Within ML-r2SCAN+rVV10 shifted to the HSE06 gap, Cl₆NpZn (#12) is found to have a coefficient of direct absorption for 589 nm light of 0.0 per μm.
Within ML-r2SCAN shifted to the HSE06 gap, NaSrGaH6 (F-43m) is found to have a coefficient of direct absorption for 589 nm light of 0.0 per μm.
F₄MnPb (#129) was studied in ML-r2SCAN+rVV10 shifted to the HSE06 gap, where its coefficient of direct absorption for 589 nm light equals 0.0 per μm.
Ca₃CuO₁₈Ti₆Zn₂ (#14) was studied in ML-r2SCAN shifted to the HSE06 gap, where its coefficient of direct absorption for 589 nm light equals 0.0 per μm.